Learned estimates of DFT results for known or invented materials (not first-principles results).

tetragonal ScTiP2 (space group I41/amd) by ML-DFT (r2SCAN) → permittivity at 633 nm (ε1) 6.9
Zn2AuSi (space group Pmm2) by ML-DFT (r2SCAN) → permittivity at 633 nm (ε1) -11.2
tetragonal Sc5Nd4Te (space group I4/m) by ML-r2SCAN+rVV10 → permittivity at 633 nm (ε1) -3.0
Ba6SiIn2 (space group P-62m) by ML-DFT (r2SCAN) → permittivity at 633 nm (ε1) -0.4